ML estimates for possibly hypothetical materials.

| Formula | Functional | Remark | Ideal work of separation [J/m2] |
|---|---|---|---|
| cubic HoTl(100)/orthorhombic CaH$_{2}$(001), coincidence cell 2 | ML-r2SCAN+rVV10 | this method failed a lab check | 1.43 |
| orthorhombic Ag$_{2}$SO$_{4}$(011)/orthorhombic BaCO$_{3}$(101) | ML-r2SCAN+rVV10 | this method failed a lab check | 0.85 |
| C2/m SrBi2O4(100) on P63/mmc Ti(0001), fit 3 | ML-r2SCAN+rVV10 | this method failed a lab check | 2.46 |
| P63mc ZnS(10-10) [4H polytype] on P-4m2 Ga2AsP(100) [zincblende (110)] | ML-r2SCAN+rVV10 | this method failed a lab check | 0.72 |
| cubic PtAl(100)/orthorhombic KAuO$_{2}$(011) | ML-r2SCAN+rVV10 | this method failed a lab check | 1.65 |
| rhombohedral ZnTiO$_{3}$(0001)/hexagonal MoS$_{2}$(0001), coincidence cell 2 | ML-r2SCAN+rVV10 | this method failed a lab check | 0.50 |
| orthorhombic YGe$_{3}$(001)/hexagonal Na$_{3}$P(10-10), coincidence cell 3 | ML-r2SCAN+rVV10 | this method failed a lab check | 0.80 |
| cubic MnO(100)/cubic Si(110) | ML-r2SCAN+rVV10 | this method failed a lab check | 1.22 |